Estimated by a model fitted to DFT

crystal & case & theory & remark & transition level above valence band (+1/0) [eV] \\
\hline
monoclinic HfO2 & nearest-neighbor pair of beryllium substituting for hafnium and an Al_Hf substitution & ML-HSE06 & shallow levels aren't counted & 0.61 \\